Surrogate-model predictions

[ML-predicted HSE06 hybrid DFT] HfO2 (Pca21), Sn on Hf's site next to interstitial H: binding energy (energy released on pairing) for Fermi level in the middle of the gap = 0.15 eV
[surrogate HSE06 hybrid DFT] bixbyite In2O3 (Ia-3), vacancy of O next to interstitial Cl: binding energy (energy released on pairing) for neutral pair from neutral constituents = 0.61 eV
[surrogate HSE06 hybrid DFT] diamond cubic Si (Fd-3m), interstitial H next to interstitial vanadium (V, which isn't a vacancy): binding energy (energy released on pairing) for Fermi level at the conduction band minimum = 1.69 eV